Surrogate-model predictions

We ran ML-predicted r²SCAN+rVV10 on CsCl-type TbMg (100) on a cubic ZrMo₂ (111) substrate and found that its work of separation (WoS) is 3.4 J/m2.